Machine-learning estimates, not calculations

crystal; functional; remark; result
monoclinic HfTe3(001) deposited on cubic SrTiO3(100); ML-r2SCAN+rVV10; this method failed a lab check: work of separation; ideal work of separation (W_sep) 0.54 J/m^2
P63mc PbI2(0001) on I-42d CuPN2(100); ML-r2SCAN+rVV10; -; ideal work of separation (W_sep) 0.48 J/m^2
cubic CoSi(111) deposited on cubic YbHg(111); ML-r2SCAN+rVV10; -; ideal work of separation (W_sep) 2.7 J/m^2
hexagonal Al5C3N(0001) deposited on cubic C(111); ML-r2SCAN+rVV10; -; ideal work of separation (W_sep) 2.33 J/m^2
Ce(111) coating on LiYF4(112); ML-r2SCAN+rVV10; this method failed a lab check: a work of adhesion's change between two substrates; separation work 0.81 J/m^2
orthorhombic Ru4Si3(010) deposited on body-centered cubic Mo(110); ML-r2SCAN+rVV10; -; ideal work of separation (W_sep) 5.07 J/m^2
Sr(111) coating on ZrC(001); ML-r2SCAN+rVV10; this method has passed no lab check, and failed one on pairs that react; separation work 1.24 J/m^2
Na(110) coating on LaInO3(100); ML-r2SCAN+rVV10; this method failed a lab check: a work of adhesion's change between two substrates; separation work 1.16 J/m^2
P42/mnm ZnF2(101) on Pnma LaGaO3(110); ML-r2SCAN+rVV10; -; ideal work of separation (W_sep) 1.61 J/m^2
Pu2C3-type Y2C3(100) deposited on tetragonal InGaAs2(001) [zincblende (100)]; ML-r2SCAN+rVV10; this method failed a lab check: work of separation; ideal work of separation (W_sep) 2.01 J/m^2
orthorhombic CdP2(100) deposited on orthorhombic SnS(100); ML-r2SCAN+rVV10; -; ideal work of separation (W_sep) 0.43 J/m^2
β-DyH2(111) deposited on rhombohedral KNdS2(0001); ML-r2SCAN+rVV10; this method failed a lab check: work of separation; ideal work of separation (W_sep) 0.17 J/m^2